Properties predicted by machine learning for materials that may not exist (not simulated directly):

| crystal | symmetry | theory | T_lum (film thickness 10 nm) [%] |
|---|---|---|---|
| tetragonal Mg₆Cd₂In₃As₂ | I4/mcm | ML-r2SCAN | 17.2 |